Machine-learning estimates, not calculations

According to estimated r²SCAN+rVV10, W(110) on N-ended Ta2N(11−21) (ε-Fe2N structure) (remark: this method has passed no lab check, and failed one on pairs that react) has a work of separation of 3.9 J/m².
At the estimated r²SCAN+rVV10 level, cubic Fe3O4(100)/cubic PdAs2(110) shows a work of separation of 1.1 J/m².
According to estimated r²SCAN+rVV10, cubic HoTl(110)/tetragonal CoGa3(100) has a work of separation of 2.3 J/m².
At the estimated r²SCAN+rVV10 level, F-43m BP(110) on Pa-3 PtP2(110) shows a work of separation of 2.6 J/m².
At the estimated r²SCAN+rVV10 level, cubic HfW2(110)/tetragonal Ti4O5(101) shows a work of separation of 4.2 J/m².
According to estimated r²SCAN+rVV10, cubic ZrRu(110)/orthorhombic Nb3B4(101) has a work of separation of 5.2 J/m².
At the estimated r²SCAN+rVV10 level, orthorhombic Nb3B4(001)/tetragonal RuO2(100) shows a work of separation of 4.8 J/m².
According to estimated r²SCAN+rVV10, rhombohedral Ni3S2(21-31)/TaN(10-11) (P-6m2) has a work of separation of 3.1 J/m².